{"formula": "Re(0001) on Nb-ended NbB2(0001) (aluminium diboride structure)", "xc": "ML-r²SCAN+rVV10", "remark": "this method failed a lab check", "work of separation [J/m²]": 5.77}
{"formula": "intermetallic Pu3Pb", "sg": "Pm-3m, #221", "xc": "ML-r2SCAN", "remark": "without LO-TO splitting", "highest zone-center phonon frequency [cm⁻¹]": 115}